cubic scandium sulfide Sc3S4 (I-43d, cubic) was studied in ML-r2SCAN, quasi-harmonic to first order, where its mean linear thermal expansion coefficient at 300 K from r2SCAN equals 17.7 ×10⁻⁶ K⁻¹.
Within ML-HSE, a Li dopant on a Ca site (Li_Ca) in orthorhombic strontium calcium zinc phosphide SrCaZnP2 (Cmc21, orthorhombic) (remark: further charges may be stable) is found to have an acceptor ionization energy (-/0) of 0.01 eV.
Within ML-r2SCAN+D3, a-Ga8Ge17Se75 (remark: a learned potential made the glass) is found to have a ΔEf of -0.18 eV atom⁻¹.
hexagonal Zr4InC2As (P-6m2, hexagonal) was studied in ML-r²SCAN, where its E_form equals -0.98 eV atom⁻¹.